Machine-learning estimates, not calculations

[ML-estimated r²SCAN+rVV10] W2C(010) on top of Ti2GaC(0001): work of separation = 5.1 J m-2
[ML-estimated r²SCAN+rVV10] YbIn(111) on top of FePt(101): work of separation = 2.6 J m-2
[ML-estimated r²SCAN+rVV10] LaGa2(10-11) on top of SiTe2(0001): work of separation = 1.3 J m-2
[ML-estimated r²SCAN+rVV10] SrMg2N2(0001) on top of BaCO3(001): work of separation = 0.7 J m-2
[ML-estimated r²SCAN+rVV10] hexagonal YSi2(11-20) on top of CaMg2N2(0001) (remark: this method failed a lab check: work of separation): work of separation = 0.9 J m-2
[ML-estimated r²SCAN+rVV10] Y3Ge5(010) on top of Ni3N(10-11): work of separation = 3.3 J m-2
[ML-estimated r²SCAN+rVV10] CuAl(11-2) on top of CuInSe2(101) (remark: this method failed a lab check: work of separation): work of separation = 1.3 J m-2
[ML-estimated r²SCAN+rVV10] Ir(001) on CdF2(111) (fluorite structure) (remark: this method failed a lab check: a work of adhesion's change between two substrates): work of separation = 0.9 J m-2
[ML-estimated r²SCAN+rVV10] Fe(110)/SiC(11−20) (4H structure) stack (remark: this method failed its lab check): work of separation = 3.7 J m-2
[ML-estimated r²SCAN+rVV10] TaB2(0001) on top of CuInTe2(103) (remark: this method failed a lab check: work of separation): work of separation = 2.8 J m-2
[ML-estimated r²SCAN+rVV10] R-3m PtCoO2(0001) on Pm-3n Nb3Sn(100): work of separation = 5.7 J m-2
[ML-estimated r²SCAN+rVV10] P-62m Pd2Si(0001) on R-3m Bi3Se4(0001): work of separation = 1.2 J m-2
[ML-estimated r²SCAN+rVV10] P21/c Ca3WO6(10-1) on Fm-3m AgBr(110): work of separation = 0.9 J m-2
[ML-estimated r²SCAN+rVV10] CsN3(100) on top of CaSe(100): work of separation = 0.5 J m-2
[ML-estimated r²SCAN+rVV10] LiGa(110) on top of CaAg(111): work of separation = 1.4 J m-2
[ML-estimated r²SCAN+rVV10] Pnma TiSi(001) on Im-3m Li(111): work of separation = 1.9 J m-2